{"compound": "Ni(111) on Al-ended Ti3AlC2(0001) (312 MAX structure)", "method": "ML-r2SCAN+rVV10", "spacing [Å]": 1.94}
{"compound": "K(110)/NaCl(110)", "method": "ML-r2SCAN+rVV10", "spacing [Å]": 2.72}